Crystal; Symmetry; System; Method; Remark; Result
amorphous 55Nb2O5–35.7MgO–9.3SiO2 (mol%); -; -; ML-r2SCAN+rVV10; a learned potential made the glass; Young's modulus 79 GPa
Hg2Lu2SrZn; Imm2; -; ML-PBEsol; -; formation energy -0.36 eV/atom
Si7SnBiH8O10; P2; -; ML-r2SCAN+rVV10; -; bulk elastic modulus 21.8 GPa
BaN4Ta2; Cmcm; -; ML-r²SCAN; -; r2SCAN-calculated ε_inf 10.4
HSSm; P63/mmc; Va_{S} migration, ion charge: -2, path: the easiest; ML-HSE06 on a learned potential's paths; -; activation energy for migration 2.11 eV
amorphous 79La2O3–21In2O3 (mol%); -; -; ML-r2SCAN+rVV10; a learned potential made the glass; Young's modulus 79 GPa
a-As37Ge16Si10Te37; -; -; ML-r2SCAN+rVV10; a learned potential made the glass; Young's modulus 24.9 GPa
PtAu5; P21/c; -; ML-r2SCAN+rVV10; -; plasma frequency 6.79 eV
HgPb2Sb2(001) surface; I4/mmm; -; ML-r²SCAN; -; electron work function 3.97 eV
Mn3O14P4Zn; C2/m; neutral vacant oxygen site (Va_{O}), O-rich; ML-r²SCAN; -; formation energy 4.36 eV
Si1−xGex (x = 0.09375)/Si1−xGex (x = 0.5), pseudomorphic on Si0.9375Ge0.0625(110); -; -; ML-HSE06 + spin-orbit coupling; this method failed a lab check; VBM of the first layer relative to the second layer -0.43 eV
Ba4C5Mn3; Pmm2; -; ML-r²SCAN; -; electrical resistivity at 300 K 113 micro-ohm cm
AuGaO2SbSc3(0001) surface; P-3m1; -; ML-r²SCAN; -; E_surf 0.59 J m⁻²
a-As40S37In23; -; -; ML-r2SCAN+rVV10; a learned potential made the glass; Young's modulus 32.8 GPa
Be2N4PY(110) surface; Pmn21; from the bulk band edges; ML-HSE06; -; E_vac − E_VBM 4.94 eV
amorphous 75SiO2–20.6La2O3–4.4Ta2O5 (mol%); -; -; an ML model of a learned potential; -; ρ_mass 4.10 g cm⁻³